Output of a DFT surrogate for possibly hypothetical materials (not first-principles results)

Calculations on YBaSi12 (P4/mmm, No. 123) with ML-DFT-r2SCAN yield a 44 component of the elastic stiffness tensor in Voigt notation of 47.0 GPa.
Calculations on CoZnP2O7 (P21/c, No. 14) with ML-r2SCAN+U yield a 44 component of the elastic stiffness tensor in Voigt notation of 60.7 GPa.
Calculations on Na2RbSi17 (Fd-3m, No. 227) with ML-DFT-r2SCAN yield a 44 component of the elastic stiffness tensor in Voigt notation of 54.3 GPa.
Calculations on Al10Mo11 (I4/mmm, No. 139) with ML-DFT-r2SCAN yield a 44 component of the elastic stiffness tensor in Voigt notation of 116.8 GPa.
Calculations on Ag2Si3 (Cmcm, No. 63) with ML-DFT-r2SCAN yield a 44 component of the elastic stiffness tensor in Voigt notation of 26.7 GPa.
With ML-DFT-r2SCAN, we obtain for CaK4F6 (R-3c, No. 167) a 44 component of the elastic stiffness tensor in Voigt notation of 16.3 GPa.
With ML-DFT-r2SCAN, we obtain for Pt4Pd7W (P-1, No. 2) a 44 component of the elastic stiffness tensor in Voigt notation of 88.5 GPa.
With ML-DFT-r2SCAN, we obtain for PbAg4Mg5 (P4/mmm, No. 123) a 44 component of the elastic stiffness tensor in Voigt notation of 33.4 GPa.
Calculations on Hf2GeN (Cmcm, No. 63) with ML-DFT-r2SCAN yield a 44 component of the elastic stiffness tensor in Voigt notation of 92.2 GPa.
Calculations on SrLaIr2In2 (P-3m1) with ML-DFT-r2SCAN yield a 44 component of the elastic stiffness tensor in Voigt notation of 15.5 GPa.
Calculations on Ag3Sc3Se2S4 (P3m1, No. 156) with ML-DFT-r2SCAN yield a 44 component of the elastic stiffness tensor in Voigt notation of 11.1 GPa.
Calculations on AuGaMgLaSr7 (P4mm, No. 99) with ML-DFT-r2SCAN yield a 44 component of the elastic stiffness tensor in Voigt notation of 13.7 GPa.
Calculations on HfNiInAl (P-3m1) with ML-DFT-r2SCAN yield a 44 component of the elastic stiffness tensor in Voigt notation of 63.7 GPa.
With ML-DFT-r2SCAN, we obtain for KNiBrSe6 (P312) a 44 component of the elastic stiffness tensor in Voigt notation of 8.6 GPa.
Calculations on AgLu2NaO4 (P-3m1, No. 164) with ML-DFT-r2SCAN yield a 44 component of the elastic stiffness tensor in Voigt notation of 15.8 GPa.
With ML-DFT-r2SCAN, we obtain for Ni3FGa4 (R3) a 44 component of the elastic stiffness tensor in Voigt notation of 57.8 GPa.